Estimates for ideal, clean interfaces

With ML-estimated r2SCAN+rVV10, we obtain for a film of A15 Nb₃Te(111) on tetragonal BaSe₃(100) (remark: this method failed a lab check: work of separation) an interface separation energy of 3.32 J m⁻². Calculations on Im-3m V(110) on P42/nmc HfO2(101) with ML-estimated r2SCAN+rVV10 (remark: this method failed a lab check: work of separation) yield an interface separation energy of 2.6 J m⁻².